ScNiGa2 on β-Ga2O3(100) / ML-DFT (r2SCAN) / areal energy density of the interface: -1.74 J/m2